| formula | space group | system | functional | frequency at which the normalised accumulated lattice thermal conductivity reaches 90% [cm^-1] |
|---|---|---|---|---|
| Al2TeO6 | No. 58 | at 300 K | ML-r2SCAN | 223 |
| MgZrF6 (magnesium hexafluorozirconate) | No. 163 | at 300 K | ML-r2SCAN+rVV10 | 232 |
| Fr2Tl2GeAs3Se3 | Pm | at 300 K | ML-r2SCAN+rVV10 | 103 |
| Cu2CdSiTe2I2 | No. 5 | at 300 K | ML-r2SCAN | 54.9 |
| LiZr2N3 | No. 160 | at 300 K | ML-r2SCAN | 256 |
| FeNi5O12 | No. 12 | at 300 K | ML-r2SCAN+U+rVV10 | 297 |
| Zn4SeS3 | No. 215 | at 300 K | ML-r2SCAN | 91 |
| MgTeSe | No. 9 | at 300 K | ML-r2SCAN+rVV10 | 76 |
| Cs2Ag2PaTe4 | No. 12 | at 300 K | ML-r2SCAN+rVV10 | 68.8 |
| GdAgO2 | No. 166 | at 300 K | ML-r2SCAN | 149 |
| NaMgAsO4 | No. 62 | at 300 K | ML-r2SCAN | 175 |
| Na2Sr3P4 | No. 14 | at 300 K | ML-r2SCAN+rVV10 | 108 |